Estimates from a network trained on simulations (not calculations).

When the (011) facet of Sr₅As₂O₂ (Ima2) (from the bulk band edges) is calculated with ML-r²SCAN, the valence band maximum below the vacuum level is 2.8 eV.
We ran ML-r²SCAN on the (010) facet of GaLi₃Fr₂S₄ (Ibam) (from the bulk band edges) and found that its valence band maximum below the vacuum level is 3.7 eV.
When the (111) facet of MgAs₂O₆ (Pa-3) (from the bulk band edges) is calculated with ML-HSE06, the valence band maximum below the vacuum level is 9.9 eV.
We ran ML-HSE06 on the (110) facet of chalcopyrite Ga₂SbAs (from the bulk band edges) and found that its valence band maximum below the vacuum level is 5.0 eV.
When the (100) surface of Cs2Cr2O7 (P-1) (from the bulk band edges) is calculated with ML-HSE06, the valence band maximum below the vacuum level is 7.9 eV.
We ran ML-HSE06 on the (010) facet of GaLi₃P₂ (Ibam) (from the bulk band edges) and found that its valence band maximum below the vacuum level is 4.1 eV.
We ran ML-HSE06 on the (11-20) facet of Y₇NiBr₁₂ (R-3) (from the bulk band edges) and found that its valence band maximum below the vacuum level is 3.9 eV.
We ran ML-r2SCAN+rVV10 on the (100) surface of AgGaGeS4 (I-4) (from the bulk band edges) and found that its valence band maximum below the vacuum level is 7.0 eV.
We ran ML-HSE06 on the (101) facet of ScAg₃GeO₅ (Cc) (from the bulk band edges) and found that its valence band maximum below the vacuum level is 6.3 eV.
We ran ML-HSE06 on the (100) surface of K3Cr4Ag9Cl4O16 (P1) (from the bulk band edges) and found that its valence band maximum below the vacuum level is 6.3 eV.
When the (001) surface of Cu2SnF8 (I222) (from the bulk band edges) is calculated with ML-r²SCAN, the valence band maximum below the vacuum level is 9.2 eV.
When the (103) surface of CaKF4 (I4/mcm) (from the bulk band edges) is calculated with ML-r²SCAN, the valence band maximum below the vacuum level is 8.2 eV.
We ran ML-r²SCAN on the (10-1) facet of VPbAgO₄ (C2) (from the bulk band edges) and found that its valence band maximum below the vacuum level is 6.5 eV.
When the (100) facet of VGdBr₃ (Pnma) (from the bulk band edges) is calculated with ML-r2SCAN+U, the valence band maximum below the vacuum level is 4.7 eV.
When the (110) surface of Na2MgSiSe4 (I-4) (from the bulk band edges) is calculated with ML-HSE06, the valence band maximum below the vacuum level is 6.1 eV.
We ran ML-HSE06 on the (110) surface of ZnAlAsS (Pmn21) (from the bulk band edges) and found that its valence band maximum below the vacuum level is 5.9 eV.